Predictions of a model fitted to DFT for materials that may not exist (not simulated directly)

Compound & Method & Remark & Formation energy [eV atom⁻¹] \\
\hline
Ta0.75Y0.25O2.25 glass & ML-r2SCAN+rVV10 & a learned potential made the glass & -3.23 \\